Rough figures, taken from calculations and perturbed at random

Task: estimate the approximate hybrid DFT (HSE06) result for tin hopping between interstitial positions in GaAs (q=0) (remark: The lowest form's or the saddle's largest moves, in the smaller cell and then in HSE06, add up to over 0.8 Å, so HSE06's value is less sure).
Answer: migration barrier for 3D percolation 0.53 eV

Q: What does approximate DFT (r2SCAN) give for bromine hopping between interstitial positions in tetragonal SrTiO₃ in No. 140 (q=+1) (remark: The lowest form's or the saddle's largest moves, in the smaller cell and then in HSE06, add up to over 0.8 Å, so HSE06's value is less sure)?
A: The migration barrier for 3D percolation is 0.68 eV.

Q: What does approximate DFT (r2SCAN) give for the gold–vacancy pair moving on the titanium sublattice in hcp Ti in No. 194?
A: The (0 0 1) in-plane migration barrier is 1.1 eV.